crystal & space group & theory & predicted E$_{g}$ [eV] \\
\hline
triclinic tantalum molybdenum selenide (TaMo$_{4}$Se$_{10}$) & P1, #1 & ML-r2SCAN+rVV10 & 0.00 \\
monoclinic Au$_{8}$W$_{2}$Pt$_{3}$NiGa$_{6}$ & C2/m, #12 & ML-DFT (r2SCAN) & 0.00 \\
hexagonal Pd$_{2}$SbS & P-6m2, #187 & ML-r2SCAN+rVV10 & 0.00 \\
triclinic intermetallic Ti$_{4}$Cu$_{2}$Ni$_{5}$Pd$_{5}$ & P1, #1 & ML-DFT (r2SCAN) & 0.00 \\